# Neural-network predictions for real and hypothetical materials (not calculations)

| Formula | Space group | Functional | Estimated band gap [eV] |
|---|---|---|---|
| trigonal PbN2O2F6 | P-3m1 | ML-HSE | 4.5 |